Estimates for ideal, clean interfaces

According to estimated r²SCAN+rVV10, the cubic TiW(110) [bcc (110)]/orthorhombic LaRh(111) interface has a work of separation of 3.13 J/m². At the estimated r²SCAN+rVV10 level, the cubic LaSe(100)/hexagonal WB₂(0001) interface shows a work of separation of 2.34 J/m². At the estimated r²SCAN+rVV10 level, Pm-3m TmIn3(100) on Pnna GeAsSe(001) (remark: this method failed a lab check: work of separation) shows a work of separation of 1.04 J/m². At the estimated r²SCAN+rVV10 level, Fm-3m SrO(100) on P-42m AgIn5Se8(001) shows a work of separation of 0.51 J/m². According to estimated r²SCAN+rVV10, the cubic NbC(100)/cubic SnTe(100) interface (remark: this method failed a lab check: work of separation) has a work of separation of 1.02 J/m². According to estimated r²SCAN+rVV10, the oP₁₀-CrB₄(101)/tetragonal Ga₂AsP(100) [zincblende (110)] interface (remark: this method failed a lab check: work of separation) has a work of separation of 1.73 J/m². According to estimated r²SCAN+rVV10, the NiAl(110)/Pd₂Si(11−21) interface (remark: this method has passed no lab check, and failed one on pairs that react) has a work of separation of 3.12 J/m². According to estimated r²SCAN+rVV10, the body-centered tetragonal In(101)/rhombohedral Sb₂Te₂Se(0001) interface (remark: this method failed a lab check: work of separation) has a work of separation of 0.43 J/m². At the estimated r²SCAN+rVV10 level, the monoclinic Lu₂WO₆(001)/cubic Y₂O₃(110) interface shows a work of separation of 2.45 J/m². According to estimated r²SCAN+rVV10, the fcc Rh(110)/anti-ThCr2Si2-type La₂BiO₂(101) interface has a work of separation of 2.6 J/m². At the estimated r²SCAN+rVV10 level, the orthorhombic Zr₂Se(010)/orthorhombic NiSi(001) interface shows a work of separation of 3.05 J/m². At the estimated r²SCAN+rVV10 level, the cubic ZrB₁₂(110)/tetragonal TiAl₃(112) interface shows a work of separation of 3.62 J/m². At the estimated r²SCAN+rVV10 level, the hexagonal La₁₀Si₈O₃(10-10)/monoclinic ScTaO₄(010) interface (remark: this method failed a lab check: work of separation) shows a work of separation of 1.02 J/m². According to estimated r²SCAN+rVV10, the hexagonal LaCu₂(10-10)/rhombohedral Al₄C₃(0001) interface (remark: this method failed a lab check: work of separation) has a work of separation of 1.66 J/m². At the estimated r²SCAN+rVV10 level, the rhombohedral BiFeO₃(11-20)/orthorhombic CaZrO₃(100) interface shows a work of separation of 2.81 J/m². According to estimated r²SCAN+rVV10, Pm-3m NdZn(100) on I4/mcm Hf2Si(101) has a work of separation of 2.9 J/m². At the estimated r²SCAN+rVV10 level, the Ni(001)/B-terminated AlB₂(0001) interface (remark: this method has passed no lab check, and failed one on pairs that react) shows a work of separation of 4.36 J/m². According to estimated r²SCAN+rVV10, the rhombohedral Bi(01-12)/cubic GaSb(110) interface (remark: this method failed a lab check: work of separation) has a work of separation of 0.46 J/m². According to estimated r²SCAN+rVV10, P63/mmc Nb2GaC(10-10) on P42/mnm RuO2(100) has a work of separation of 2.7 J/m². At the estimated r²SCAN+rVV10 level, the fcc Al(111)/cubic SrSe(100) interface (remark: this method failed a lab check: work of separation) shows a work of separation of 0.56 J/m². At the estimated r²SCAN+rVV10 level, C2/m Pt3Si(11-1) on Pm-3m LaCd(110) shows a work of separation of 3.4 J/m². According to estimated r²SCAN+rVV10, the cubic TaIr₃(111)/α-Ti₃SiC₂(0001) interface has a work of separation of 5.64 J/m². At the estimated r²SCAN+rVV10 level, R-3m RbTmO2(10-14) on I41/a SrZnF4(101) shows a work of separation of 0.99 J/m². At the estimated r²SCAN+rVV10 level, the cubic YZn(100)/β-Mg₂V₂O₇(010) interface (remark: this method failed a lab check: work of separation) shows a work of separation of 2.7 J/m².